A machine-learned model estimated all of the following values to approximate the stated functional; they are not calculations or measurements. Some random noise has been added.

Applied to O at a site normally held by P with one Si atom in place of a host In atom as its nearest neighbour in InP (F-43m), ML-estimated HSE06 gives the pair binding energy (energy of the isolated neutral defects minus that of the neutral pair) as about 0.3 eV.
System: one Te atom in place of a host Se atom next to an extra Co atom on the monolayer in monolayer WSe2 (remark: all defects neutral); functional: ML-estimated HSE06; defect-defect binding energy: 0.7 eV.
If ML-estimated HSE06 is used for the first-neighbour pair formed by Ge at a site normally held by Ga and the Cl_P substitutional defect in zinc-blende GaP, the resulting neutral-pair binding energy (positive when the pair is more stable than its separate neutral parts) is 0.8 eV.
With ML-estimated HSE06, the defect-pair binding energy for the Sc interstitial as a nearest neighbour of a single N atom replacing As in zinc-blende GaAs (remark: all defects neutral) is 0.3 eV.
For a complex of a single Zr interstitial and a single Cd atom replacing Sn at nearest-neighbour separation in litharge-type SnO, the binding energy (neutral pair relative to its separate neutral parts, positive if bound) at the ML-estimated HSE06 level of theory is about 1.73 eV.
